Estimated by a model fitted to DFT

Task: estimate the ML-predicted r²SCAN+rVV10 result for the interface between Nb(110) and Mo-terminated A15-structured Mo3Si(110) (remark: this method has passed no lab check, and failed one on pairs that react).
Answer: separation work 4.67 J m-2

Task: estimate the ML-predicted r²SCAN+rVV10 result for P4/mmm FePt(001) on Ia-3 AgSbF6(110) (remark: this method failed a lab check: work of separation).
Answer: ideal work of separation (W_sep) 1.62 J m-2

Task: estimate the ML-predicted r²SCAN+rVV10 result for the CrB4(101)/SnO2(100) interface (remark: this method failed a lab check: work of separation).
Answer: ideal work of separation (W_sep) 2.14 J m-2

Q: What does ML-predicted r²SCAN+rVV10 give for P63/mmc Ta2AlC(0001) on P4/mmm MnPt(001)?
A: The ideal work of separation (W_sep) is 4.65 J m-2.

Q: What does ML-predicted r²SCAN+rVV10 give for the TiSb2(101)/MgMoO4(110) interface (remark: this method failed a lab check: work of separation)?
A: The ideal work of separation (W_sep) is 0.66 J m-2.

Q: What does ML-predicted r²SCAN+rVV10 give for the YPd3(100)/NiSi(111) interface?
A: The ideal work of separation (W_sep) is 3.84 J m-2.

Task: estimate the ML-predicted r²SCAN+rVV10 result for the AlB2-type YSi2(10-10)/RbLaS2(10-14) interface (remark: this method failed a lab check: work of separation).
Answer: ideal work of separation (W_sep) 0.65 J m-2

Task: estimate the ML-predicted r²SCAN+rVV10 result for the cubic La(100)/CeO2(110) interface (remark: this method failed a lab check: work of separation).
Answer: ideal work of separation (W_sep) 2.66 J m-2

Q: What does ML-predicted r²SCAN+rVV10 give for the SrZnF4(001)/hexagonal GaN(10-10) interface?
A: The ideal work of separation (W_sep) is 1.37 J m-2.

Q: What does ML-predicted r²SCAN+rVV10 give for the LaRu2(100)/SrTiO3(110) interface (remark: this method failed a lab check: work of separation)?
A: The ideal work of separation (W_sep) is 1.59 J m-2.

Q: What does ML-predicted r²SCAN+rVV10 give for the interface between La(111) and zircon-structured YVO4(110) (remark: this method failed a lab check: a work of adhesion's change between two substrates)?
A: The separation work is 1.53 J m-2.

Q: What does ML-predicted r²SCAN+rVV10 give for Pm-3m ZrIr3(111) on P6/mmm ThNi2(0001)?
A: The ideal work of separation (W_sep) is 4.38 J m-2.

Task: estimate the ML-predicted r²SCAN+rVV10 result for P21/m In6S7(101) on R-3m TlErS2(0001).
Answer: ideal work of separation (W_sep) 0.3 J m-2

Q: What does ML-predicted r²SCAN+rVV10 give for the Fe(110)/InGaAs2(100) [zincblende (110)] interface (remark: this method failed a lab check: work of separation)?
A: The ideal work of separation (W_sep) is 2.4 J m-2.

Task: estimate the ML-predicted r²SCAN+rVV10 result for the interface between Y(0001) and N-terminated TaN(10−12) (tungsten carbide type) (remark: this method has passed no lab check, and failed one on pairs that react).
Answer: separation work 3.93 J m-2

Q: What does ML-predicted r²SCAN+rVV10 give for Pd(001) on PbWO4(101) (scheelite structure) (remark: this method failed a lab check: a work of adhesion's change between two substrates)?
A: The separation work is 0.91 J m-2.

Q: What does ML-predicted r²SCAN+rVV10 give for P63/mcm Hf5Al3N(10-10) on Pm-3m KZnF3(110) (remark: this method failed a lab check: work of separation)?
A: The ideal work of separation (W_sep) is 1.51 J m-2.

Q: What does ML-predicted r²SCAN+rVV10 give for the NbB2(10-11)/Ni3N(10-11) interface?
A: The ideal work of separation (W_sep) is 4.45 J m-2.

Q: What does ML-predicted r²SCAN+rVV10 give for the cubic TaN(100)/Ba2Nb5O9(001) interface?
A: The ideal work of separation (W_sep) is 1.39 J m-2.

Task: estimate the ML-predicted r²SCAN+rVV10 result for the PbBr2(001)/Ga2Te5(100) interface.
Answer: ideal work of separation (W_sep) 0.24 J m-2

Task: estimate the ML-predicted r²SCAN+rVV10 result for the SrHCl(001)/SrZn2P2(0001) interface.
Answer: ideal work of separation (W_sep) 0.29 J m-2

Q: What does ML-predicted r²SCAN+rVV10 give for the MoP2(010)/SrSe(100) interface (remark: this method failed a lab check: work of separation)?
A: The ideal work of separation (W_sep) is 0.51 J m-2.

Q: What does ML-predicted r²SCAN+rVV10 give for the LaMg3(110)/YH2(110) interface?
A: The ideal work of separation (W_sep) is 1.67 J m-2.

Q: What does ML-predicted r²SCAN+rVV10 give for the TiAlN2(110) [rock salt (100)]/Co2FeAl(111) interface?
A: The ideal work of separation (W_sep) is 2.66 J m-2.